Estimates for ideal, clean interfaces

P-3m1 CaCd2Sb2(0001) on P3221 SiO2(01-11) was studied in surrogate r2SCAN+rVV10, where its work of separation W_sep equals 0.79 J/m².
Ta(111) on top of Pt₂Si(100) was studied in surrogate r2SCAN+rVV10, where its work of separation W_sep equals 4.57 J/m².
a CuAu(101)/Mo-terminated A15-type Mo₃Si(001) stack was studied in surrogate r2SCAN+rVV10 (remark: this method has passed no lab check, and failed one on pairs that react), where its work of separation W_sep equals 3.17 J/m².
FePd(101) on top of Nb(100) was studied in surrogate r2SCAN+rVV10, where its work of separation W_sep equals 3.72 J/m².
Within surrogate r2SCAN+rVV10, Fm-3m NdTe(100) on Fm-3m RbBr(100) (remark: this method failed a lab check: work of separation) is found to have a work of separation W_sep of 0.24 J/m².
Within surrogate r2SCAN+rVV10, ZrGe₂(021) on top of SrSn₂As₂(0001) is found to have a work of separation W_sep of 0.77 J/m².
Ti₂O(101̄0) on top of LaPd₃(100) was studied in surrogate r2SCAN+rVV10, where its work of separation W_sep equals 4.64 J/m².
a Cd(0001)/shcherbinaite-type V₂O₅(001) stack was studied in surrogate r2SCAN+rVV10 (remark: this method failed a lab check: a work of adhesion's change between two substrates), where its work of separation W_sep equals 0.63 J/m².
Within surrogate r2SCAN+rVV10, tetragonal BaTiO₃(110) on top of InP(110) is found to have a work of separation W_sep of 1.17 J/m².
Within surrogate r2SCAN+rVV10, FeSi(100) on top of Te(101̄0) is found to have a work of separation W_sep of 1.76 J/m².
YbHg(100) on top of SiO₂(001) [P4₁2₁2] was studied in surrogate r2SCAN+rVV10 (remark: this method failed a lab check: work of separation), where its work of separation W_sep equals 2.91 J/m².
Within surrogate r2SCAN+rVV10, Cu₃Al(021) on top of RbLuSe₂(101̄1) (remark: this method failed a lab check: work of separation) is found to have a work of separation W_sep of 0.62 J/m².